According to ML-r2SCAN, quasi-harmonic to first order, Zn$_2$Ni$_3$O (space group No. 83) has a mean linear thermal expansion at 300 K by r2SCAN of 13 10⁻⁶/K.
At the ML-r2SCAN with HSE06's shift level, a-Sb$_{0.24}$Te$_{0.31}$S$_{0.45}$ (remark: a learned potential made the glass; this method failed a lab check) shows an estimated Tauc gap of 0.9 eV.